- La2GaPd2Pt [P3m1]: ML-r2SCAN meta-GGA Debye characteristic temperature 177 K
- Ga3AlP4 [P-43m]: ML-r2SCAN meta-GGA polaron binding energy for holes 13.0 meV
- CaSc2Se4 [Fd-3m], Mg dopant on a Ca site, in the growth limit that most favours this defect: ML-r²SCAN with HSE06 band edges (remark: further charges may be stable) E_form at the VBM (q = 0) -0.01 eV
- Cu(111) bonded to Ti-ended 211 MAX-structured Ti2AlC(0001): ML-r²SCAN+rVV10 equilibrium interfacial distance d0 2.26 Å
- Sc6FeLa [I4/mmm]: ML-r2SCAN meta-GGA energy width of the spin-wave spectrum 225 meV
- CaBeO2 [Pna2_1], T = 300 K: ML-r2SCAN meta-GGA thermal-conductivity-weighted median phonon group velocity 4.09 km s⁻¹
- Ti2AgAl2 [P4/mbm]: ML-r2SCAN meta-GGA absorptive part of the interband relative permittivity at 1.25 eV 29.8
- C20H12ClO2PS [P-1]: ML-r²SCAN+rVV10 atomisation energy per atom 5.38 eV per atom